Estimated by a model fitted to DFT

ML-estimated HSE06 predicts that Be on the Si sublattice as a nearest neighbour of a single In atom replacing Si in 4H-SiC has a binding energy with pair and constituents neutral of 0.64 eV.
ML-estimated HSE06 gives In on Hf's site next to Mn on Hf's site in monoclinic HfO2 (P21/c) (remark: shallow levels aren't counted) a +1/0 level, VBM-referenced of 0.75 eV.